A fitted model's guesses (not calculations)

Calculations on SnSiO (P4/nmm) with ML-r²SCAN (remark: without LO-TO splitting) yield a highest Γ-point phonon frequency of 690 cm^-1.
Calculations on Gd3Ga2 (I4/mcm) with ML-r²SCAN yield a formation energy per atom of -0.6 eV/atom.
Calculations on LaIr2B2C (I4/mmm) with ML-r²SCAN yield a modulus of rigidity of 77 GPa.
With ML-r²SCAN, we obtain for FrH (Pm-3m) a r2SCAN high-frequency relative permittivity of 3.4.
With ML-r2SCAN+rVV10, we obtain for a (21-34)-oriented surface of Rb4Te2SO9 (R-3) an E_surf of 0.4 J m-2.
With ML-r2SCAN with HSE06 band edges, we obtain for Te on the Sb site in half-Heusler YPtSb (in the growth that favours it most) (remark: further charges may be stable) a formation energy with the Fermi level at midgap of 0.8 eV.
Calculations on YV6CoO16 (Cm) with ML-HSE yield a high-frequency relative permittivity of 4.6.
Calculations on K3In3Te7As3 (P1) with ML-r²SCAN yield a predicted Eg of 0.9 eV.